# Machine-learning estimates

P63/mmc Pm(0001) on Pnma Ca3SiO(110)
functional: ML-r²SCAN+rVV10
remark: this method failed a lab check
W$_{sep}$: 1.29 J/m2

BL FeOCl
functional: ML-r²SCAN+rVV10
remark: this method failed a lab check
work of separation W$_{sep}$: 0.222 J/m2